Compound, Space group, Case, Theory, Result
Ge3Si2O(VO4)6, #163, at 300 K, ML-DFT (r2SCAN), median free path (heat carriers) 21 nm
Nb2Ti3 intermetallic, #15, -, ML-DFT (r2SCAN), reflectance (450 nm) 56 %